Estimates, from a fitted model

Columns: ML-estimated mean atomic volume [Å³/atom]; ML-estimated Debye temperature Θ_D [K]; ML-estimated incompressibility [GPa]; ML-estimated formation enthalpy per atom [eV/atom]
CoNiH16Tc4O8, 8.4, 400, 55, -0.80
La3Ga2, 30, 190, 46, -0.56
TbN12, 15.4, 250, 19, 0.27
MnCr6S2ClO5F6, 13.7, 400, 74, -2.3
Nb0.86Ti0.14S2, 19.1, 330, 65, -1.2
Mn3B7O13F, 9.2, 740, 170, -2.6
KAg3S2 [C2/m], 22, 190, 41, -0.50
LiVZnS4, 21, 280, 31, -1.0
Na0.96Li0.04SrAs, 27, 280, 39, -1.0
CdAs2H16O10, 9.8, 300, 23, -1.0
Y2Cu4B5F8, 11.7, 390, 90, -2.1
RbLi3SiP4S13, 23, 250, 20, -0.8
MoS4Cl, 23, 210, 20, -0.54
Mg5CoSe3O15, 11.9, 490, 90, -1.9
Sr2Ni3I2O4, 19.1, 240, 47, -1.8
K3SiSe3, 31, 190, 19, -1.3